Estimates, from a fitted model

In Sb2Ta3Se9, ML-estimated volume per atom is 24 Å³.

The reference value for the ML-estimated atomic volume of EuBaMgBi2 is 35.5 Å³.

The ML-estimated volume per atom V₀ of Ca2MnOsO6 is 11.64 Å³.

The ML-estimated volume per atom exhibited by HO3PdY is 11.26 Å³/atom.